ML-r²SCAN+rVV10 predicts that amorphous Sb43Ge10Se47 (remark: a learned potential made the glass) has a Young's modulus of 22.5 GPa.

ML-r²SCAN+rVV10 gives amorphous Na62Si30P8 oxynitride with 30% N (remark: a learned potential made the glass) a Young's modulus of 62 GPa.

ML-r²SCAN+rVV10 gives glassy GeAsTeS (atomic ratio Ge:As:Te:S = 36:31:24:9) (remark: a learned potential made the glass) a Young's modulus of 32.4 GPa.

ML-r2SCAN meta-GGA predicts that glassy CoBC (atomic ratio Co:B:C = 20:44:36) (remark: a learned potential made the glass; the modulus is about 15% above a fully relaxed glass's) has a Young's modulus of 202 GPa.